Estimates from a network trained on simulations for possibly hypothetical materials

Calculations on Ca3Sn3Ge2Se8 in P21/c with ML-r2SCAN+rVV10 yield an average lattice thermal conductivity κL at 300 K without isotope scattering (Boltzmann transport equation, r2SCAN) of 1.0 W/m-K.
Calculations on amorphous Ge55Se30Sn15 with ML-r2SCAN+rVV10 (remark: a learned potential made the glass) yield a modulus of elasticity in tension of 49 GPa.
Calculations on KYCdCl6 in P-31c with ML-r2SCAN+rVV10 yield a hole effective mass of 10 m0.
With ML-r2SCAN, we obtain for a Sc5Po4Ca(11-2) slab in C2/m a surface formation energy of 0.5 J/m2.
With ML-r2SCAN, we obtain for CaMg6Sb4 in P-6 a plasma frequency ωp of 1.1 eV.
With ML-RPBE, we obtain for a barium iridate(100) slab in C2/m an E_ads of OH (RPBE) of -0.2 eV.
Calculations on a solid solution of molybdenum in aluminum at a temperature of 400 K with ML-r2SCAN yield a Gibbs free energy of grain boundary segregation of -0.4 eV.
With ML-r2SCAN, we obtain for a La3InVS7(10-10) slab in P63 a surface formation energy of 0.7 J/m2.
Calculations on a CaAu6In(010) slab in Amm2 with ML-r2SCAN yield a WF of 4.4 eV.
Calculations on the Cu3Au(111)/monolayer MoS2 junction with ML-r2SCAN+rVV10 with HSE06 band edges (remark: this method failed a lab check) yield an n-SBH of 0.5 eV.
Calculations on amorphous K2O-Al2O3 (molar ratio 89:11) with ML-r2SCAN+rVV10 (remark: a learned potential made the glass) yield a modulus of elasticity in tension of 26 GPa.
Calculations on Ni6BBi in P4/mmm with ML-r2SCAN yield a predicted energy gap of 0.0 eV.
Calculations on Ag2Cr3Hf4Ge3O24 in P1 with ML-r2SCAN yield a static relative permittivity of 11.
With ML-r2SCAN, we obtain for Pb2YSbO6 in C2/m a hole effective mass of 1.3 m0.
Calculations on Al on Ge's site in Be2GeSiAs4 in I-4 (in the growth that favours it most) with ML-r2SCAN with HSE06 band edges (remark: further charges may be stable) yield a formation energy with the Fermi level at midgap of -0.1 eV.
With ML-r2SCAN, we obtain for the GaAs(100)–Sc3In interface an interface energy per unit area of -1.6 J/m2.
Calculations on a TbFe8Sb4(101) slab in I4/mmm with ML-r2SCAN yield a surface formation energy of 0.9 J/m2.
Calculations on a TiV2Al5(114) slab in I4/mmm with ML-r2SCAN yield a WF of 4.5 eV.
With ML-DD-RSH-CAM, we obtain for Ge replacing P (Ge_P) in platinum diphosphide in Pa-3 (remark: further charges may be stable) a (−1/0) charge transition level above the VBM of 0.0 eV.
With ML-r2SCAN with HSE06 band edges, we obtain for the N-terminated diamond(110)–TaGe2 interface (remark: this method failed a lab check) an n-SBH of 2.5 eV.
With ML-r2SCAN, we obtain for La2VSbO8 in P1 a modulus of rigidity of 40 GPa.
With ML-r2SCAN with HSE06 band edges, we obtain for the diamond(111)–ScCo2 interface (remark: this method failed a lab check) an n-SBH of 4.0 eV.
With ML-HSE06, we obtain for a CuCdF4(100) slab in C2/c (from the bulk band edges) an ionization potential (IP) of 9.4 eV.
Calculations on Tl2Ca4Te5 in P-3m1 with ML-r2SCAN yield a formation energy per atom of -1.5 eV/atom.
Calculations on Pd4As in P-421c with ML-r2SCAN yield a plasma frequency ωp of 3.1 eV.
With ML-r2SCAN+rVV10 with HSE06 band edges, we obtain for MnGa(001) on top of RuSi(110) (remark: this method failed a lab check) an n-SBH of 0.4 eV.
With ML-r2SCAN+rVV10, we obtain for Cr5B3(101) deposited on CuTe(001) (remark: this method failed a lab check) an interface separation energy of 1.8 J/m2.
Calculations on manganese monosilicide in P213 with ML-r2SCAN+rVV10 yield a formation energy per atom of -0.4 eV/atom.
With ML-r2SCAN, we obtain for an Y2TiRu(102) slab in P4/mmm a surface formation energy of 1.2 J/m2.
Calculations on a Li2ZrSe2S(110) slab in Immm with ML-r2SCAN yield an ionization potential (IP) of 5.6 eV.
Calculations on the (110) surface of TiW2Co in Fm-3m with ML-PBEsol yield a WF of 4.6 eV.
Calculations on a Zr2ScBe2Zn3N7(11-1) slab in P2 (from the bulk band edges) with ML-HSE06 yield an ionization potential (IP) of 4.8 eV.